Predictions of a model fitted to DFT for possibly hypothetical materials

Sc2CrAl in Fm-3m, (331) surface | ML-DFT (r2SCAN) | work function φ 3.6 eV
monoclinic Mo5C2 in #12, (15-2) surface | ML-DFT (r2SCAN) | work function φ 4.2 eV
hexagonal SnNb3 in #194, (0001) surface | ML-DFT (PBEsol) | work function φ 4.4 eV
tetragonal Sc2C in #136, (110) surface | ML-DFT (r2SCAN) | work function φ 3.1 eV
tetragonal Pt4Co5Ge in #83, (211) surface | ML-DFT (r2SCAN) | work function φ 4.9 eV
orthorhombic In2Ga3Tb3 in #63, (130) surface | ML-DFT (r2SCAN) | work function φ 3.9 eV
tetragonal Ni3CoFe13Zn2Ge3 in #123, (110) surface | ML-DFT (r2SCAN) | work function φ 4.6 eV
hexagonal CuSnSi in #194, (10-10) surface | ML-DFT (r2SCAN) | work function φ 4.4 eV